Compound, Space group, Case, Theory, Remark, Result
ZnTi2Se5, Cmcm, "Zn diffusing interstitially, ion charge: 2, path: the easiest", ML-r²SCAN on a learned potential's paths, -, E_mig 0.71 eV
Na2LiUO4, I4/mmm, -, ML-r²SCAN, -, direction-averaged coefficient of linear thermal expansion (CLTE) at 300 K 21.6 ppm/K
"zirconium-hydrogen glass (68 at.% Zr and 32 at.% H, ρ = 2.146 g/cm³)", -, -, ML-r²SCAN, a learned potential made the glass, εs 16.5
La3As2RhS2O, P4mm, "neutral S vacancy, S-rich", ML-r²SCAN+rVV10, -, ΔEf 3.63 eV